BiSbTeS2    ML-estimated bulk modulus    47.9 gigapascals

C2CoS2    ML-estimated bulk modulus    36.8 gigapascals

Ca2B6Te11    ML-estimated energy gap    0.9 eV

BeGePt2Se4    ML-estimated energy gap    1.0 eV

Rb0.56Cs1.44Ag2SnS4    ML-estimated Debye temperature θ_D    170 kelvin

strontium nickel lead oxide (Sr3NiPbO6) (space group R-3c)    ML-estimated lattice constant c    23.12 Å

LuP0.85As0.15O4    ML-estimated energy gap    7.4 eV

RbAsS2    ML-estimated energy gap    2.2 eV

CsIrS2O8    ML-estimated energy gap    2.6 eV

lithium thallium bismuth sulfide (LiTl2BiS3)    ML-estimated energy gap    1.5 eV

zirconium cerium oxide (Zr0.7Ce0.3O2)    ML-estimated polycrystalline Poisson's ratio    0.31

Pr10AlCoSi9    ML-estimated Debye temperature θ_D    350 kelvin